Estimates for ideal, clean interfaces

Formula & Theory & Remark & Work of separation [J/m²] \\
\hline
Pm-3m Ni3Si(100) on I4/m Ta4N5(001) & ML-r2SCAN+rVV10 & - & 3.45 \\
layered boron nitride-type BN(0001) with a Cu(111) overlayer & ML-r2SCAN+rVV10 & this method failed its lab check & 0.42 \\
monoclinic HfTe$_{3}$(001) on tetragonal Nd$_{2}$O$_{2}$Te(103) & ML-r2SCAN+rVV10 & this method failed a lab check: work of separation & 0.6 \\
Pm-3m NbIr3(110) on P63/mmc Cd(10-10) & ML-r2SCAN+rVV10 & - & 3.56 \\
bcc W(111) on cubic BaS(100) & ML-r2SCAN+rVV10 & this method failed a lab check: work of separation & 1.27 \\
CsCl-type NdCd(111) on antifluorite Ir$_{2}$P(100) & ML-r2SCAN+rVV10 & - & 4.24 \\
Fm-3m TaN(100) on Fm-3m LiF(100) & ML-r2SCAN+rVV10 & this method failed a lab check: work of separation & 0.57 \\
tetragonal Mo$_{3}$B$_{2}$(100) on tetragonal Dy$_{2}$O$_{2}$Te(101) & ML-r2SCAN+rVV10 & this method failed a lab check: work of separation & 2.02 \\